Machine-learning estimates, not calculations

crystal & theory & remark & work of separation [J/m²] \\
\hline
lutetium nitride (100) covered by vanadium monoboride (010) & surrogate r²SCAN+rVV10 & this method failed a lab check: work of separation & 2.05 \\
rubidium iodide (100) covered by lanthanum oxyorthosilicate (100) & surrogate r²SCAN+rVV10 & - & 0.64 \\
barium trisulfide (001) covered by Ru4Si3(001) & surrogate r²SCAN+rVV10 & this method failed a lab check: work of separation & 1.44 \\
potassium hexachloroplatinate (111) covered by LiZn(111) & surrogate r²SCAN+rVV10 & this method failed a lab check: work of separation & 1.26 \\